Surrogate-model predictions for known or invented materials:

TiSi$_2$/AlGaN$_2$(0001) interface by ML-r2SCAN with HSE06 band edges (remark: this method failed a lab check) -> E$_F$ − E$_v$ at the interface 2.89 eV